Surrogate-model predictions for real and hypothetical materials

We ran ML-r2SCAN+rVV10 on single-layer arsenene/Ag(110) and found that its W$_{ad}$ (unrelaxed) is 0.84 J/m2. We ran ML-DFT (r2SCAN) on neutral Va$_\text{Ga}$ in Ga$_{3}$TiSi$_{2}$ in Pmma (Ga-rich) and found that its ΔE$_{f}$ is 0.28 eV. When SrSi on AlGaSb2(110) is calculated with ML-r2SCAN with HSE06 band edges (remark: this method failed a lab check), the barrier height Φ$_{Bn}$ is 0.32 eV. When Ba$_{3}$GeSe$_{5}$ in I4/mcm is calculated with ML-hybrid DFT (HSE06), the ion-clamped dielectric constant is 5.80.